Compound & Symmetry & Method & Result \\
\hline
Cu$_3$HfZr$_{12}$ & P4/mmm & ML-r²SCAN & states at Fermi level with spin-orbit coupling 1.05 per eV per atom \\
Mn3Si4Ge2RhAu2 & I4/mmm & ML-r²SCAN & Debye temperature 329 K \\